Approximate values: calculated results with some random noise added.

According to approximate DFT-r2SCAN, the segregation energy normalized by the number of defects for a Σ11(113) grain boundary in Ir with H in hole 2 and Si for its roomy atom equals about -0.74 eV.
For a system consisting of vacancy-assisted diffusion of substitutional sulfur on oxygen sites in rutile germanium dioxide (q=0), the approximate DFT-HSE06 3D migration barrier is 4.22 eV.
The conduction band lineup (film measured from the substrate) obtained with approximate r2SCAN+rVV10 with HSE06 band edges for CsO (010) [Immm] deposited on BaAl₂O₄ (0001) [P6₃22] is about 0.58 eV.
Within approximate DFT-HSE06, the (-1/-3) defect level below the bottom of the conduction band for C on Al's site next to Y on Al's site in α-Al2O3 (R-3c) (remark: C_Al–Y_Al(-3) can rearrange into a lower defect; C_Al–Y_Al(-3) is lower with its parts further apart; C_Al–Y_Al(-3) has rearranged away from the named sites) comes to 1.47 eV.
Our approximate DFT-r2SCAN estimate of the lowest calculated energy vs. the NN pair (charge 0, separation 3.86 Å) for the N_O-Hf_Al associate in alpha-alumina (R-3c, #167) is 0.60 eV.
Approximate DFT-r2SCAN puts the metastable (+1/0) defect level above the top of the valence band for the Si_La-F_O associate in hexagonal lanthanum oxide (P-3m1, #164) at about 3.96 eV.
According to approximate DFT-r2SCAN, the pair binding energy (positive means attraction) for (N_O–Hᵢ)[+2] from N_O[+1] + Hᵢ[+1] for the Hᵢ-N_O associate in hexagonal lanthanum oxide (remark: the host may rearrange around N_O–H_i(+2); the host may rearrange around N_O(+1)) equals 0.6 eV.
The valence band lineup (film measured from the substrate) that approximate r2SCAN+rVV10 with HSE06 band edges assigns to I4/mmm SrO2(001) on R3m GeTe(11-20) is -1.73 eV.
Applied to Al for Si in plane 5 (site 1, with 1 Ge and 3 Si as neighbours) at a contact of amorphous Ti0.33(Si,Ge)0.67 on Si0.5Ge0.5, sample 4, approximate r2SCAN (Ansatz, on VASP's structure, k points: 4) gives the energy of segregation from the bulk as -0.10 eV.
The (-2/-3) defect level above the top of the valence band obtained with approximate PBE0 for the V_O-Al_Si associate in zircon-type hafnium silicate is 7.21 eV.
With the approximate DFT-HSE06 functional, the (+5/+3) defect level below the bottom of the conduction band for the Nb_Zr-N_O associate in monoclinic zirconia (remark: N_O–Nb_Zr(+5) may not be converged) works out to about 4.48 eV.
The electron barrier height shift for In for Ge in the film (site 11, with 4 Ti, 2 Ge and 1 Si as neighbours) at a contact of amorphous Ti0.50(Si,Ge)0.50 on Si0.5Ge0.5, wide sample 4, according to approximate HSE06 (VASP, unrelaxed, spin orbit: False), is about 0.0 eV.
For reference, the approximate DFT-HSE06 pair binding energy (positive means attraction) for E_F = E_v + E_g/2 for S on As's site next to Si on Ga's site in CuAu-I ordered InGaAs2 (P-4m2, an ordered alloy) is -0.44 eV.
The value we adopt for the approximate r2SCAN (VASP, relaxed) electron barrier height shift of the Si₀.₅Ge₀.₅/amorphous Ni₀.₅₀(Si,Ge)0.50 interface (sample 1) with Ga in place of Si at site 2 of layer 4 (neighboring atoms: 2 Ge and 2 Si) is about 0.54 eV.
Using approximate DFT-r2SCAN, we find that the lowest calculated energy vs. the NN pair (charge -1, separation 4.52 Å) for the Ge_Si-Al_Si associate in diamond cubic silicon (Fd-3m, #227) is 0.01 eV.
